This document contains no calculations or measurements, only machine-learned estimates of what each named method would give. Some random noise has been added.

The estimated r²SCAN data give the relaxed separation energy per unit area for tin (100) on gallium nitride (10-10) (wurtzite type) with a sheet density of 7.8e14 nitrogen atoms per cm² trapped beneath the film (remark: not checked against measurements) as 1.46 J/m2.
The estimated HSE result for the binding energy Eb for neutral defects (energy released on pairing) of the W-Ga pair (Wᵢ–Ga_{Si}) in Si-I is about 1.43 eV.
Estimated HSE complex binding energy (isolated defects minus complex) for neutral pair from neutral constituents for the aluminum–boron complex (Al(Sn)–B(i)) in α-SnO: about -0.46 eV.
Estimated HSE | Sc in an interstitial position adjacent to Bi substituting for Ge in zincblende Si0.5Ge0.5 (ordered mixed crystal) | E_b (positive = bound) for neutral defects | 0.2 eV
Within estimated HSE, the pairing energy for neutral defects (energy released on pairing) for Cu on Si's site next to interstitial Al in zinc-blende SiGe (F-43m, an ordered alloy) comes to 2.9 eV.
Q: What is the estimated HSE binding energy (positive if they attract) (between neutral defects) for a niobium interstitial adjacent to substitutional fluorine on the germanium site in zinc-blende Si<sub>0.5</sub>Ge<sub>0.5</sub> (alloy in an ordered configuration)? A: 2.5 eV.
Based on estimated HSE, the interstitial trapping energy (energy before capture minus energy after, neutral charge states throughout) for Si-I containing chromium at an interstitial site attached to a single Ga4V defect is estimated at 1.9 eV.
The table lists the estimated HSE pair binding energy (neutral defects, isolated defects minus complex) for the Mn-O pair (Mn_Hf–O_i) in monoclinic hafnium dioxide (P21/c) as about 1.22 eV.
In the case of a substitutional zinc atom at the germanium (110) face beneath a layer of AuGa (remark: an idealized interface), the interfacial segregation energy from estimated r²SCAN is -0.3 eV.
